Estimated by a model fitted to DFT

crystal, method, remark, work of separation W_sep [J/m²]
ScAs(100) [Fm-3m]/AlO2H(100) [Pnma] stack, surrogate r²SCAN+rVV10, this method failed a lab check: work of separation, 0.36
ThN(111) [Fm-3m]/MoC(11-20) [P-6m2] stack, surrogate r²SCAN+rVV10, -, 3.73
SrZrN2(10-14) [R-3m]/Sm2O2S(0001) [P-3m1] stack, surrogate r²SCAN+rVV10, -, 1.14
YPt3(110) [Pm-3m]/ZnGeAs2(110) [I-42d] stack, surrogate r²SCAN+rVV10, this method failed a lab check: work of separation, 3.14